Learned estimates of DFT results for real and hypothetical materials:

When K3Hf2Mn2In9Ag6 in F-43m, cubic is calculated with ML-r2SCAN, the bulk modulus B0 is 51 GPa.